Machine-learning estimates, not calculations

According to estimated r²SCAN+rVV10, SrHCl(001) [P4/nmm] on LiNbO2(0001) [P6_3/mmc] has an ideal work of separation (W_sep) of 0.26 J/m2.

At the estimated r²SCAN+rVV10 level, VIr3(100) [Pm-3m] on TiP2S6(100) [Fdd2] (remark: this method failed a lab check: work of separation) shows an ideal work of separation (W_sep) of 2.55 J/m2.

At the estimated r²SCAN+rVV10 level, a Hf(0001) coating on PdCoO2(01−12) (delafossite type) (remark: this method has passed no lab check, and failed one on pairs that react) shows a separation work of 4.26 J/m2.

At the estimated r²SCAN+rVV10 level, Sc5Si3(0001) [P6_3/mcm] on CuS(0001) [P6_3/mmc] shows an ideal work of separation (W_sep) of 3.92 J/m2.

At the estimated r²SCAN+rVV10 level, LaSb(100) [Fm-3m] on Ti3InN(100) [Pm-3m] shows an ideal work of separation (W_sep) of 1.48 J/m2.

At the estimated r²SCAN+rVV10 level, Fm-3m La(111) on P4/nmm Ta2Se(001) shows an ideal work of separation (W_sep) of 1.58 J/m2.

According to estimated r²SCAN+rVV10, PtSi(101) [Pnma] on Pt(111) [Fm-3m] has an ideal work of separation (W_sep) of 3.55 J/m2.

According to estimated r²SCAN+rVV10, Pbcn Mo2C(010) on P3121 IrGe4(0001) has an ideal work of separation (W_sep) of 3.38 J/m2.

At the estimated r²SCAN+rVV10 level, Fd-3m Si(110) on Immm Sr2PdO3(001) shows an ideal work of separation (W_sep) of 1.33 J/m2.

At the estimated r²SCAN+rVV10 level, ThRh3(111) [Pm-3m] on HoHg(110) [Pm-3m] shows an ideal work of separation (W_sep) of 3.12 J/m2.

At the estimated r²SCAN+rVV10 level, TiW(110) [Fd-3m] [bcc (110)] on TaRu(111) [P4/mmm] shows an ideal work of separation (W_sep) of 4.96 J/m2.

At the estimated r²SCAN+rVV10 level, a Pd(111) coating on B-terminated TiB2(0001) (aluminium diboride type) (remark: this method has passed no lab check, and failed one on pairs that react) shows a separation work of 4.5 J/m2.

At the estimated r²SCAN+rVV10 level, TiO(001) [C2/m] on NiTe2(0001) [P-3m1] shows an ideal work of separation (W_sep) of 1.6 J/m2.

At the estimated r²SCAN+rVV10 level, Cmcm CrB(111) on Immm Na2PtO2(011) (remark: this method failed a lab check: work of separation) shows an ideal work of separation (W_sep) of 0.81 J/m2.

According to estimated r²SCAN+rVV10, Pm-3m YbIn(111) on Im-3m Ta(110) has an ideal work of separation (W_sep) of 2.74 J/m2.

According to estimated r²SCAN+rVV10, I-43d Cu15Si4(110) on P213 PdGa(110) has an ideal work of separation (W_sep) of 3.09 J/m2.

At the estimated r²SCAN+rVV10 level, C2/m Ni3Sn4(20-1) on P6/mmm ThNi2(0001) shows an ideal work of separation (W_sep) of 3.34 J/m2.

According to estimated r²SCAN+rVV10, Bi(0001) [R-3m] on WSi2(001) [I4/mmm] has an ideal work of separation (W_sep) of 0.88 J/m2.

At the estimated r²SCAN+rVV10 level, SiTe2(0001) [P-3m1] on GaAsO4(0001) [P3_121] (remark: this method failed a lab check: work of separation) shows an ideal work of separation (W_sep) of 0.4 J/m2.

At the estimated r²SCAN+rVV10 level, Fm-3m Rh2P(100) on Pnma CuSbS2(001) (remark: this method failed a lab check: work of separation) shows an ideal work of separation (W_sep) of 2.98 J/m2.

According to estimated r²SCAN+rVV10, TaMoN(001) [P4/nmm] on TaN(10-10) [P-6m2] has an ideal work of separation (W_sep) of 1.54 J/m2.

At the estimated r²SCAN+rVV10 level, YFeO3(100) [Pnma] on ZnS(110) [F-43m] shows an ideal work of separation (W_sep) of 1.2 J/m2.

At the estimated r²SCAN+rVV10 level, KF(100) [Fm-3m] on Ba3SiO5(001) [I4/mcm] shows an ideal work of separation (W_sep) of 0.42 J/m2.

According to estimated r²SCAN+rVV10, HfB2(0001) [P6/mmm] on ScSi(111) [Cmcm] has an ideal work of separation (W_sep) of 3.74 J/m2.

According to estimated r²SCAN+rVV10, TiSi2(010) [Cmcm] on CdZnTe2(112) [P-4m2] [zincblende (110)] (remark: this method failed a lab check: work of separation) has an ideal work of separation (W_sep) of 1.21 J/m2.

At the estimated r²SCAN+rVV10 level, CaNb2O6(100) [Pbcn] on Ag2ZnSnS4(001) [I-42m] shows an ideal work of separation (W_sep) of 1.28 J/m2.

According to estimated r²SCAN+rVV10, Zr(10-10) [P6_3/mmc] on Ge4As2Te7(0001) [R-3m] (remark: this method failed a lab check: work of separation) has an ideal work of separation (W_sep) of 2.72 J/m2.

At the estimated r²SCAN+rVV10 level, V3Si(100) [Pm-3n] on Cu15Si4(100) [I-43d] shows an ideal work of separation (W_sep) of 3.87 J/m2.

According to estimated r²SCAN+rVV10, HoRh(110) [Pm-3m] on MgTa2O6(101) [P4_2/mnm] (remark: this method failed a lab check: work of separation) has an ideal work of separation (W_sep) of 1.83 J/m2.

According to estimated r²SCAN+rVV10, Pm-3m LaMg(110) on Pnma FeB(001) has an ideal work of separation (W_sep) of 2.69 J/m2.

At the estimated r²SCAN+rVV10 level, Ta2N(0001) [P-31m] on HoTl(111) [Pm-3m] shows an ideal work of separation (W_sep) of 3.41 J/m2.

According to estimated r²SCAN+rVV10, R-3m As(0001) on P63/mmc V2AlC(10-10) has an ideal work of separation (W_sep) of 1.01 J/m2.